Machine-learning estimates, not calculations

At the estimated HSE level, a complex of an oxygen substitutional and a tellurium substitutional in carbon in Fd-3m (remark: shallow levels aren't counted) shows a (1+/0) level relative to the valence band maximum of 2.62 eV.
According to ML-HSE, a complex of a carbon substitutional and a manganese substitutional in diamond-cubic germanium in Fd-3m (remark: shallow levels aren't counted) has an acceptor ionization energy (0/1-) of 0.53 eV.
At the estimated HSE level, a complex of an oxygen interstitial defect and a vanadium interstitial defect in elemental silicon-I (remark: shallow levels aren't counted) shows a (1+/0) level relative to the valence band maximum of 1.1 eV.
At the ML-predicted HSE level, a complex of an aluminum-for-silicon substitution and a barium-for-silicon substitution in alpha-quartz silicon dioxide (remark: shallow levels aren't counted) shows a (2-/3-) level relative to the valence band maximum of 4.79 eV.
According to estimated HSE, a complex of a phosphorus-for-oxygen substitution and a sulfur-for-oxygen substitution in α-quartz germanium oxide in P3121 (remark: shallow levels aren't counted) has an acceptor ionization energy (0/1-) of 3.63 eV.
According to surrogate HSE, Be on Si's site next to Si on N's site in β-Si3N4 in P63/m (remark: shallow levels aren't counted) has a (2+/1+) level relative to the valence band maximum of 1.42 eV.
According to ML-HSE, a complex of a lutetium-for-indium substitution and a nitrogen-for-oxygen substitution in c-indium sesquioxide (remark: shallow levels aren't counted) has a (3+/2+) level relative to the valence band maximum of 1.17 eV.
At the ML-HSE level, Ni on Ga's site next to interstitial Ga in wurtzite GaN in P63mc (remark: shallow levels aren't counted) shows a (2+/0) level relative to the valence band maximum of 2.62 eV.
According to ML-estimated HSE, a complex of a fluorine-for-sulfur substitution and a tellurium-for-sulfur substitution in 2H-molybdenum(IV) sulfide in P63/mmc (remark: shallow levels aren't counted) has a (1+/0) level relative to the valence band maximum of 0.51 eV.
According to ML-predicted HSE, a complex of an aluminum-for-zirconium substitution and a nitrogen interstitial defect in ordered Hf0.5Zr0.5O2 in Pc (alloy with ordered site occupancy) (remark: shallow levels aren't counted) has a (1-/2-) level relative to the valence band maximum of 3 eV.
At the estimated HSE level, a complex of an yttrium-for-titanium substitution and a zinc-for-titanium substitution in rutile (titania) (remark: shallow levels aren't counted) shows an acceptor ionization energy (0/1-) of 0.52 eV.
According to ML-predicted HSE, a complex of a magnesium-for-silicon substitution and a vacancy on the nitrogen sublattice in sinoite (disilicon dinitride oxide) (remark: shallow levels aren't counted) has a (2+/1+) level relative to the valence band maximum of 0.39 eV.
At the ML-estimated HSE level, a complex of a rhenium-for-gallium substitution and a vacancy on the arsenic sublattice in zinc-blende gallium(III) arsenide (remark: shallow levels aren't counted) shows a (1-/2-) level relative to the valence band maximum of 1.28 eV.
At the ML-predicted HSE level, Mg on Sn's site next to Ni on Sn's site in rutile SnO2 in P42/mnm (remark: shallow levels aren't counted) shows a (1+/0) level relative to the valence band maximum of 0.37 eV.
According to surrogate HSE, a complex of a copper-for-tin substitution and a fluorine-for-oxygen substitution in alpha-stannous oxide in P4/nmm (remark: shallow levels aren't counted) has a (1+/0) level relative to the valence band maximum of 0.04 eV.
According to surrogate HSE, a complex of a gallium-for-oxygen substitution and a potassium interstitial defect in B1 magnesia (remark: shallow levels aren't counted) has a (1+/0) level relative to the valence band maximum of 3.31 eV.
According to surrogate HSE, interstitial H next to interstitial Li in monoclinic HfO2 in P21/c (remark: shallow levels aren't counted) has a (0/2-) level relative to the valence band maximum of 5.69 eV.
According to ML-predicted HSE, a complex of a carbon-for-zinc substitution and a tin-for-zinc substitution in B4 zinc(II) oxide (remark: shallow levels aren't counted) has a (1+/0) level relative to the valence band maximum of 2.32 eV.
According to ML-predicted HSE, a complex of a lithium-for-yttrium substitution and a vacancy on the yttrium sublattice in cubic yttrium(III) oxide in Ia-3 (remark: shallow levels aren't counted) has an acceptor ionization energy (0/1-) of 1.46 eV.
At the ML-estimated HSE level, P on O's site next to Y on Be's site in wurtzite BeO in P63mc (remark: shallow levels aren't counted) shows a (3+/2+) level relative to the valence band maximum of 1 eV.
At the ML-predicted HSE level, a complex of a carbon-for-aluminum substitution and a tin-for-aluminum substitution in corundum (aluminium oxide) (remark: shallow levels aren't counted) shows a (0/2-) level relative to the valence band maximum of 5.32 eV.
At the ML-estimated HSE level, a complex of a titanium-for-gallium substitution and a titanium-for-gallium substitution in β-gallia (remark: shallow levels aren't counted) shows a (2+/1+) level relative to the valence band maximum of 3.11 eV.
According to ML-predicted HSE, a complex of an aluminum-for-silicon substitution and an indium-for-silicon substitution in 4H-carborundum (remark: shallow levels aren't counted) has a (1-/2-) level relative to the valence band maximum of 0.98 eV.
At the ML-predicted HSE level, a complex of a nickel-for-scandium substitution and a zirconium-for-scandium substitution in cubic scandium(III) oxide in Ia-3 (remark: shallow levels aren't counted) shows a (2-/3-) level relative to the valence band maximum of 5.62 eV.